# A fitted model's guesses (not calculations)

Formula, Symmetry, Method, Spectral reflectance R(λ) at 650 nm [%]
La2Rh4AgSb3, P-4m2, ML-r2SCAN, 49
Cr3N2, I4/mmm, ML-r2SCAN, 49